Fm-3m Pt(110) on Aea2 Si2CN4(100) by ML-r²SCAN+rVV10 with HSE06 band edges (remark: this method failed a lab check) → electron barrier height 3.78 eV
tetragonal FePd (101) contact on hexagonal WSe2 (0001) by ML-r²SCAN+rVV10 with HSE06 band edges (remark: this method failed a lab check) → electron barrier height 0.54 eV
R-3m PdCoO2(01-12) on Fm-3m SrTe(100) by ML-r²SCAN+rVV10 with HSE06 band edges (remark: this method failed a lab check) → electron barrier height 1.40 eV
tetragonal Mn2Au (001) contact on orthorhombic AlInN2 (010) [wurtzite (10-10)] by ML-r²SCAN+rVV10 with HSE06 band edges (remark: this method failed a lab check) → electron barrier height 0.60 eV
L12 Ni3Si (100) contact on hexagonal MoSe2 (0001) by ML-r²SCAN+rVV10 with HSE06 band edges (remark: this method failed a lab check) → electron barrier height 0.59 eV
C2/m Ni3Sn4(001) on Fm-3m Rb2S(110), fit 3 by ML-r²SCAN+rVV10 with HSE06 band edges (remark: this method failed a lab check) → electron barrier height 0.87 eV
tetragonal Y2BiO2 (101) contact on orthorhombic Sr3Sn2O7 (100) by ML-r²SCAN+rVV10 with HSE06 band edges (remark: this method failed a lab check) → electron barrier height 0.28 eV
P63/mmc AuSn(10-10) on Pm-3m SrTiO3(110) by ML-r²SCAN+rVV10 with HSE06 band edges (remark: this method failed a lab check) → electron barrier height 0.18 eV
cubic TaN (100) contact on γ-Mg2GeO4 (110) by ML-r²SCAN+rVV10 with HSE06 band edges (remark: this method failed a lab check) → electron barrier height 1.23 eV
hexagonal Tb (0001) contact on cubic CdF2 (111) by ML-r²SCAN+rVV10 with HSE06 band edges (remark: this method failed a lab check; 4f levels left out) → electron barrier height 0.09 eV
pyrite-type PdAs2 (100) contact on SnGeO4 (100) (I4_1/amd) by ML-r²SCAN+rVV10 with HSE06 band edges (remark: this method failed a lab check) → electron barrier height 0.09 eV
face-centered cubic Pt (111) contact on cubic PbSe (100) by ML-r²SCAN+rVV10 with HSE06 band edges (remark: this method failed a lab check) → electron barrier height -0.02 eV
monoclinic ZrTe3 (001) contact on rhombohedral RbLuSe2 (0001) by ML-r²SCAN+rVV10 with HSE06 band edges (remark: this method failed a lab check) → electron barrier height 2.69 eV
cubic MgAg (100) contact on cubic AlAs (110) by ML-r²SCAN+rVV10 with HSE06 band edges (remark: this method failed a lab check) → electron barrier height 0.87 eV
Pm-3m PrCd(100) on P42/mnm ZnSb2O6(100) by ML-r²SCAN+rVV10 with HSE06 band edges (remark: this method failed a lab check; 4f levels left out) → electron barrier height -0.67 eV
trigonal PtSe2 (0001) contact on rhombohedral NaTlO2 (10-14) by ML-r²SCAN+rVV10 with HSE06 band edges (remark: this method failed a lab check) → electron barrier height 0.47 eV